Neural-network predictions for possibly hypothetical materials (not first-principles results):

We ran ML-r2SCAN+rVV10 with HSE06 band edges on cubic GeTe(100) covered by trigonal Ta2N(10-10), lattice match 2 (remark: this method failed a lab check) and found that its n-SBH is 0.32 eV.
We ran ML-r2SCAN+rVV10 with HSE06 band edges on P-62m Pd2Si(0001) on Immm RbO(011) (remark: this method failed a lab check) and found that its n-SBH is 2.70 eV.
When cubic SiGe(110) covered by monoclinic NbAs2(10-1) is calculated with ML-r2SCAN+rVV10 with HSE06 band edges (remark: this method failed a lab check), the n-SBH is 0.68 eV.
We ran ML-r2SCAN+rVV10 with HSE06 band edges on P63/m Nb3Te4(11-20) on R-3 NiTiO3(0001) (remark: this method failed a lab check) and found that its n-SBH is 1.78 eV.
We ran ML-r2SCAN+rVV10 with HSE06 band edges on Im-3m Fe(100) on Fm-3m Na2O(110) (remark: this method failed a lab check) and found that its n-SBH is 0.24 eV.
When hexagonal MoSe2(0001) covered by monoclinic Pd5B2(201) is calculated with ML-r2SCAN+rVV10 with HSE06 band edges (remark: this method failed a lab check), the n-SBH is 0.60 eV.
When orthorhombic LaYO3(001) covered by cubic LaRu2(110), lattice match 3 is calculated with ML-r2SCAN+rVV10 with HSE06 band edges (remark: this method failed a lab check), the n-SBH is 2.79 eV.
We ran ML-r2SCAN+rVV10 with HSE06 band edges on orthorhombic SrSnO3(001) covered by cubic NiSi2(111) (remark: this method failed a lab check) and found that its n-SBH is -0.03 eV.
When cubic CaS(100) covered by cubic LaTe(100), lattice match 2 is calculated with ML-r2SCAN+rVV10 with HSE06 band edges (remark: this method failed a lab check), the n-SBH is 0.42 eV.
We ran ML-r2SCAN+rVV10 with HSE06 band edges on tetragonal CdZnTe2(100) [zincblende (110)] covered by cubic PrB6(111) (remark: this method failed a lab check; 4f levels left out) and found that its n-SBH is 0.67 eV.
We ran ML-r2SCAN+rVV10 with HSE06 band edges on trigonal La2O3(0001) covered by hexagonal MgB2(0001) (remark: this method failed a lab check) and found that its n-SBH is 2.12 eV.
When orthorhombic ZrO2(100) covered by rhombohedral Ni3Se2(10-11) is calculated with ML-r2SCAN+rVV10 with HSE06 band edges (remark: this method failed a lab check), the n-SBH is 1.61 eV.
We ran ML-r2SCAN+rVV10 with HSE06 band edges on I4/mmm TiH2(101) on R-3m Bi2Se3(0001) (remark: this method failed a lab check) and found that its n-SBH is -0.91 eV.
We ran ML-r2SCAN+rVV10 with HSE06 band edges on cubic ZnS(110) covered by trigonal PtTe2(0001) (remark: this method failed a lab check) and found that its n-SBH is 1.50 eV.
We ran ML-r2SCAN+rVV10 with HSE06 band edges on cubic ZnGa2O4(100) covered by orthorhombic Pt2Ge3(100) (remark: this method failed a lab check) and found that its n-SBH is 0.86 eV.
We ran ML-r2SCAN+rVV10 with HSE06 band edges on tetragonal HfGeO4(001) covered by monoclinic Pd5B2(100) (remark: this method failed a lab check) and found that its n-SBH is 1.70 eV.
We ran ML-r2SCAN+rVV10 with HSE06 band edges on P63/mmc Ti2AlN(0001) on Fm-3m K3Sb(110), fit 3 (remark: this method failed a lab check) and found that its n-SBH is 0.03 eV.
When cubic MgO(100) covered by cubic TbAs(100) is calculated with ML-r2SCAN+rVV10 with HSE06 band edges (remark: this method failed a lab check; 4f levels left out), the n-SBH is 3.41 eV.
When monoclinic La2SiO5(010) covered by cubic NdSe(100) is calculated with ML-r2SCAN+rVV10 with HSE06 band edges (remark: this method failed a lab check; 4f levels left out), the n-SBH is 1.26 eV.
When orthorhombic ScAlN2(110) [wurtzite (10-10)] covered by tetragonal TaAs(103) is calculated with ML-r2SCAN+rVV10 with HSE06 band edges (remark: this method failed a lab check), the n-SBH is 1.97 eV.
When monoclinic SrSiO3(11-1) covered by hexagonal AuSn(0001) is calculated with ML-r2SCAN+rVV10 with HSE06 band edges (remark: this method failed a lab check), the n-SBH is 2.19 eV.
We ran ML-r2SCAN+rVV10 with HSE06 band edges on rhombohedral La4Ti3O12(0001) covered by cubic Co2MnSn(100) (remark: this method failed a lab check) and found that its n-SBH is 0.56 eV.
We ran ML-r2SCAN+rVV10 with HSE06 band edges on hexagonal CdBr2(0001) [4H polytype] covered by cubic Na(110) (remark: this method failed a lab check) and found that its n-SBH is -0.04 eV.
We ran ML-r2SCAN+rVV10 with HSE06 band edges on trigonal Mg3Sb2(10-11) covered by cubic Nb3Au(111) (remark: this method failed a lab check) and found that its n-SBH is 0.08 eV.